# ML estimates for real and hypothetical materials (not first-principles results)

Compound, Symmetry, Case, Method, Remark, Result
amorphous 74.3HfO2–9.1Al2O3–11.4ZrO2–5.1Ta2O5 (mol%), -, -, ML-r2SCAN+rVV10, a learned potential made the glass, density ρ 8.22 g/cm^3
Hf6MnGa2NiPt5, P1, "neutral Ga vacancy, Ga-rich", ML-r2SCAN meta-GGA, -, ΔEf 2.72 eV
amorphous 49TiO2–46.9WO3–4.2La2O3 (mol%), -, -, ML-r2SCAN meta-GGA, a learned potential made the glass, dielectric constant κ (static) 17.5
Mo(110) on Ta2O5(100) (B-type pentoxide structure), -, -, ML-r2SCAN+rVV10 with HSE06 band edges, -, n-type barrier height 1.03 eV
NbF3, P6322, -, ML-HSE06 hybrid DFT, -, estimated energy gap 1.68 eV
YScRh2, "P4/mmm, no. 123", -, ML-r2SCAN meta-GGA, -, enthalpy of formation -0.94 eV/atom
amorphous Sc12As5Se83, -, -, an ML model of a learned potential, -, density ρ 4.11 g/cm^3
ZnGa2GeN4, "I-42m, no. 121", -, ML-r2SCAN meta-GGA, -, "directionally averaged lattice thermal conductivity κl at room temperature for a monoisotopic composition (Peierls–Boltzmann equation, r2SCAN) 103 W/mK"
(015) Mg2Ac3Fe5 surface, "Immm, no. 71", -, ML-DFT (PBEsol), -, E_surf 0.97 J/m²
ThNiAg, P-62m, -, ML-r2SCAN+rVV10, -, enthalpy of formation -0.25 eV/atom
Ba2NiBiN, P4/mmm, -, ML-r2SCAN meta-GGA, -, estimated energy gap 0.00 eV
a-ZrO2 with a Mo3In metal gate, -, -, ML-r2SCAN meta-GGA, a learned potential made the glass; this method failed a lab check, effective work function 4.06 eV
"Ba0.5Pb0.5Hf0.5Ti0.5O3/CaTiO3 heterostructure, (001) orientation, at the in-plane lattice constant of SrTiO3", -, -, an ML model of a dielectric-dependent hybrid + spin-orbit coupling, this method failed a lab check, CBO (CaTiO3 − Ba0.5Pb0.5Hf0.5Ti0.5O3) -0.33 eV
BiP, Fm-3m, -, "ML-r2SCAN+rVV10, from the Fermi surface", -, average plasma frequency 2.83 eV
Tl2LaYSe4, "P2/m, no. 10", -, ML-HSE06 hybrid DFT, -, estimated energy gap 1.82 eV
amorphous In33Sb16As14Se37, -, -, ML-r2SCAN meta-GGA, a learned potential made the glass, dielectric constant κ (static) 26.5
amorphous Si43La39Ta18 oxide, -, -, ML-r2SCAN meta-GGA, a learned potential made the glass, formation energy per atom -3.28 eV/atom
ordered CaNi2As1.5P0.5, "P-4m2, no. 115", -, ML-r2SCAN meta-GGA, -, enthalpy of formation -0.74 eV/atom
(011) Rb3(SH)S surface, "P21/c, no. 14", -, ML-r2SCAN+rVV10, -, VBM depth below vacuum 2.70 eV
"ZnSe/Al0.8125Ga0.1875As0.3125P0.6875 heterostructure, (110) orientation, at the in-plane lattice constant of GaAs", -, -, ML-HSE06 + spin-orbit coupling, this method failed a lab check, VBO (ZnSe − Al0.8125Ga0.1875As0.3125P0.6875) -0.38 eV
"In0.1875Al0.6875Ga0.125As/AlAs0.8125P0.1875 heterostructure, (110) orientation, at the in-plane lattice constant of GaAs0.75P0.25", -, -, ML-HSE06 + spin-orbit coupling, this method failed a lab check, CBO (AlAs0.8125P0.1875 − In0.1875Al0.6875Ga0.125As) -0.08 eV
monolayer MoS2 on NbSe2, -, -, ML-r2SCAN+rVV10 with HSE06 band edges, this method failed a lab check, n-type barrier height 1.42 eV
amorphous 94.2HfO2–4.2Sc2O3–1.6Y2O3 (mol%), -, -, ML-r2SCAN+rVV10, a learned potential made the glass, density ρ 9.04 g/cm^3
NaBaAlO3, "C2/c, no. 15", for T = 300 K, ML-r2SCAN meta-GGA, -, isotope-pure lattice thermal conductivity (LTC) 3.00 W/mK